# Estimates from a network trained on simulations for possibly hypothetical materials

crystal  symmetry  system  method  remark  result
amorphous WO₃–TiO₂–HfO₂ (72 mol% WO₃, 19 mol% TiO₂, 9 mol% HfO₂)  -  -  ML-r²SCAN with HSE06's shift  a learned potential made the glass; this method failed a lab check  predicted optical band gap E_g from the Tauc plot 4.05 eV
Ca₈BiIn₁₅O₃₂ (calcium bismuth indium oxide)  R3̄m  point defect Hᵢ  ML-r²SCAN with HSE06 band edges  further charges may be stable  (+/0) charge transition level above the VBM 2.61 eV
SnGeSe₃  P3̄1m  -  ML-r²SCAN+rVV10  without LO-TO splitting  highest Γ-point phonon frequency 313 1/cm
AuLaBaTeSe₂  Cmcm  point defect N_Te, in the growth environment that most promotes this defect  ML-r²SCAN+rVV10 with HSE06 band edges  further charges may be stable  formation energy with the Fermi level at midgap 3.09 eV